Predictions of a model fitted to DFT for possibly hypothetical materials (not calculations).

Formula; Functional; Remark; Result
interface of InGaAs (In fraction 0.875) with CdS₀.₃₇₅Se₀.₃₇₅Te₀.₂₅ grown on InP(110); ML-HSE06 with spin–orbit coupling; this method failed a lab check; band offset VBM(In₀.₈₇₅Ga₀.₁₂₅As) − VBM(CdS₀.₃₇₅Se₀.₃₇₅Te₀.₂₅) 0.61 eV
interface of AlGaSb (Al fraction 0.5625) with In₀.₂₅Al₀.₇₅As₀.₁₈₇₅Sb₀.₈₁₂₅ grown on InAs(110); ML-HSE06 with spin–orbit coupling; this method failed a lab check; band offset VBM(Al₀.₅₆₂₅Ga₀.₄₃₇₅Sb) − VBM(In₀.₂₅Al₀.₇₅As₀.₁₈₇₅Sb₀.₈₁₂₅) 0.15 eV
interface of InAs with ZnSeTe (Te fraction 0.9375) grown on In₀.₅₆₂₅Ga₀.₄₃₇₅As(001); ML-HSE06 with spin–orbit coupling; this method failed a lab check; band offset VBM(InAs) − VBM(ZnSe₀.₀₆₂₅Te₀.₉₃₇₅) 0.09 eV
interface of AlGaAs (Al fraction 0.875) with GaP grown on GaAs(001); ML-HSE06 with spin–orbit coupling; this method failed a lab check; band offset VBM(Al₀.₈₇₅Ga₀.₁₂₅As) − VBM(GaP) -0.22 eV